Machine-learning estimates, not calculations

SrMg(100)/BaMoO4(001) interface | ML-estimated r²SCAN+rVV10 (remark: this method failed a lab check: work of separation) | work of separation 0.86 J m⁻²
HoRh(110)/rhombohedral Ga2O3(10-11) interface | ML-estimated r²SCAN+rVV10 (remark: this method failed a lab check: work of separation) | work of separation 2.89 J m⁻²
MnPd(101)/SrO(100) interface | ML-estimated r²SCAN+rVV10 (remark: this method failed a lab check: work of separation) | work of separation 1.19 J m⁻²
Fm-3m GdSb(100) on Fm-3m NbC(100) | ML-estimated r²SCAN+rVV10 | work of separation 1.66 J m⁻²
TaS3(10-1)/NiGe(101) interface | ML-estimated r²SCAN+rVV10 | work of separation 0.83 J m⁻²
Fm-3m HoTe(100) on I4/mcm KInTe2(110) | ML-estimated r²SCAN+rVV10 (remark: this method failed a lab check: work of separation) | work of separation 0.58 J m⁻²
Si(110)/Bi2S3(100) interface | ML-estimated r²SCAN+rVV10 | work of separation 1.24 J m⁻²
SrMg2Bi2(10-11)/BaSe(100) interface | ML-estimated r²SCAN+rVV10 | work of separation 0.73 J m⁻²